Machine-learning estimates, not calculations

P6222 NbSi2(10-10) on Fm-3m Al(110) by estimated r²SCAN+rVV10 → interface separation energy 3.39 J/m2
R-3m Bi2Te2S(0001) on P63/mmc BN(0001) by estimated r²SCAN+rVV10 → interface separation energy 0.29 J/m2
trigonal La2O3(0001)/TiS2(0001) interface by estimated r²SCAN+rVV10 → interface separation energy 0.59 J/m2
cubic CdSe(100)/CaS(100) interface by estimated r²SCAN+rVV10 → interface separation energy 0.46 J/m2